Estimates for ideal, clean interfaces

Re(0001) on YPO4(100) by ML-predicted r2SCAN+rVV10 (remark: this method failed a lab check: a work of adhesion's change between two substrates) => work of separation 0.87 J m⁻²
P-62m Pd2Si(11-21) on Cmcm CaAg(111) by ML-predicted r2SCAN+rVV10 => work of separation 2.23 J m⁻²